ML estimates for possibly hypothetical materials (not simulated directly):

When a neutral B vacancy (VB) in Y₃WB₇ in Cmcm (in the boron-rich limit) is calculated with ML-r2SCAN meta-GGA, the energy of formation is 2.5 eV.

When La0.5Y0.5Al0.25Ga0.75O3/KTa0.75Nb0.25O3 on LSAT(001) is calculated with an ML model of a dielectric-dependent hybrid with spin–orbit coupling (remark: this method failed a lab check), the valence band offset of La₀.₅Y₀.₅Al₀.₂₅Ga₀.₇₅O₃ with respect to KTa₀.₇₅Nb₀.₂₅O₃ is 0.0 eV.

When the (0 0 1) surface of Sr₃Sn₂Se₅ in C2 (from the bulk band edges) is calculated with ML-r2SCAN meta-GGA, the valence band maximum below the vacuum level is 4.4 eV.

We ran ML-r2SCAN meta-GGA on a neutral N vacancy (VN) in CuMg₃Zr₄N₈ in Cm (in the nitrogen-rich limit) and found that its energy of formation is 0.0 eV.

When Li2Cu2TeO6 in C2/m is calculated with ML-r2SCAN meta-GGA, the electron effective mass m* is 16 m_0.

We ran ML-HSE06 with spin–orbit coupling on the interface of Zn₀.₈₁₂₅Hg₀.₁₈₇₅Se with AlP₀.₃₇₅As₀.₆₂₅ grown on GaAs(001) (remark: this method failed a lab check) and found that its valence band offset of Hg₀.₁₈₇₅Zn₀.₈₁₂₅Se with respect to AlAs₀.₆₂₅P₀.₃₇₅ is -0.1 eV.

We ran ML-r2SCAN with HSE06 band edges on a film of PtAl₂ on 3C-SiC (001) (remark: this method failed a lab check) and found that its n-type Schottky barrier is 0.7 eV.

When PbZrO₄ in P2/c is calculated with ML-HSE06 hybrid DFT, the high-frequency dielectric constant is 4.9.

We ran ML-r2SCAN+rVV10 on a-SnO₂-In₂O₃-SiO₂-PbO (molar ratio 59.8:22:11:7.3) (remark: a learned potential made the glass) and found that its Young's modulus (Y) is 105 GPa.

We ran ML-r2SCAN with HSE06's shift on a-Te₅₇Ti₂₀Sn₁₅Si₈ (remark: a learned potential made the glass; this method failed a lab check) and found that its predicted Tauc-plot optical bandgap is 0.9 eV.

We ran ML-r2SCAN+rVV10 with HSE06 band edges on P63/mmc Mg(0001) on C2/m In2Si2O7(010) (remark: this method failed a lab check) and found that its n-type Schottky barrier is 0.4 eV.

We ran ML-r2SCAN meta-GGA on the (0001) surface of Sc₇Ga₆Co₂Ag₂ in P3̄m1 and found that its vacuum work function is 3.6 eV.